Surrogate-model predictions for possibly hypothetical materials

At the ML-r2SCAN+rVV10 level, the (118) facet of Pb2La4O (space group I4/mmm, no. 139) shows an E_vac − EF of 2.88 eV.
At the ML-r2SCAN meta-GGA level, the (110) facet of CuTi3O (space group Cmcm, no. 63) shows an E_vac − EF of 3.55 eV.
At the ML-DFT (PBEsol) level, the (311) surface of ScCo4Cu (space group F-43m) shows an E_vac − EF of 4.19 eV.
According to ML-DFT (PBEsol), the (112) surface of PdPAl2 (space group I4/mmm) has an E_vac − EF of 4.56 eV.
At the ML-r2SCAN meta-GGA level, the (10-11) surface of CaNi4V (space group P6/mmm) shows an E_vac − EF of 3.60 eV.
At the ML-r2SCAN meta-GGA level, the (331) facet of AgMgCo2 (space group Fm-3m, no. 225) shows an E_vac − EF of 3.99 eV.
According to ML-DFT (PBEsol), the (111) facet of IrNiB (space group P2_1/m, no. 11) has an E_vac − EF of 5.37 eV.
According to ML-r2SCAN+rVV10, the (11-23) facet of Pd4Y3 (space group R-3, no. 148) has an E_vac − EF of 3.52 eV.
At the ML-r2SCAN meta-GGA level, the (110) facet of Hf5S2 (space group C2/c, no. 15) shows an E_vac − EF of 3.42 eV.
At the ML-DFT (PBEsol) level, the (10-10) facet of Te5Tc3 (space group P6_3/mcm, no. 193) shows an E_vac − EF of 4.61 eV.
According to ML-r2SCAN meta-GGA, the (100) facet of GaPt5Ni2 (space group Pbam, no. 55) has an E_vac − EF of 4.93 eV.
At the ML-r2SCAN meta-GGA level, the (100) surface of Rh2P (space group Pnma) shows an E_vac − EF of 4.69 eV.
At the ML-r2SCAN meta-GGA level, the (110) surface of Cu3NiAg6RuPt2 (space group Pmmm) shows an E_vac − EF of 4.58 eV.
According to ML-r2SCAN meta-GGA, the (10-11) facet of Cu5IrLa3 (space group P-6m2, no. 187) has an E_vac − EF of 2.95 eV.
At the ML-r2SCAN meta-GGA level, the (010) facet of AlPb (space group Cmcm, no. 63) shows an E_vac − EF of 3.98 eV.
At the ML-r2SCAN meta-GGA level, the (11-1) facet of Co2La3Si4 (space group C2/m, no. 12) shows an E_vac − EF of 2.92 eV.
According to ML-r2SCAN meta-GGA, the (001) facet of RhPt10Fe8 (space group Cmcm, no. 63) has an E_vac − EF of 4.99 eV.
At the ML-r2SCAN meta-GGA level, the (11-20) surface of ScSi5Pd10F12 (space group R-3m) shows an E_vac − EF of 5.32 eV.
At the ML-r2SCAN meta-GGA level, the (100) facet of Mg3Er2Si4 (space group P2_1/c, no. 14) shows an E_vac − EF of 4.32 eV.
At the ML-r2SCAN meta-GGA level, the (010) facet of Ga2Zr2Ge (space group Cmcm, no. 63) shows an E_vac − EF of 4.00 eV.
According to ML-r2SCAN meta-GGA, the (010) facet of CeSi3Mo3Pt2W (space group Pbcm, no. 57) has an E_vac − EF of 3.77 eV.
At the ML-r2SCAN+rVV10 level, the (10-10) surface of Ni3IrSe8 (space group P-3m1) shows an E_vac − EF of 5.37 eV.
According to ML-DFT (PBEsol), the (11-20) facet of Mo3O2 (space group R-3c, no. 167) has an E_vac − EF of 4.33 eV.
At the ML-r2SCAN meta-GGA level, the (10-18) facet of GaCu2Lu (space group P6_3/mmc, no. 194) shows an E_vac − EF of 3.74 eV.